Predictions of a model fitted to DFT for real and hypothetical materials (not first-principles results).

ML-HSE06 run on Ba2CePbO6 (Fm-3m) finished: predicted E_gap = 3.76 eV
ML-r²SCAN run on Y6Ir3Cu (Amm2) finished: B_0 = 82 GPa
ML-r²SCAN run on BiGa2Sc(BO3)4 (C2), neutral Ga vacancy, μ_Ga at the Ga-rich limit finished: energy of formation = 10.03 eV
ML-r2SCAN+rVV10 run on GeS2 (P6_3mc) finished: hole effective mass m_h* = 1.11 m₀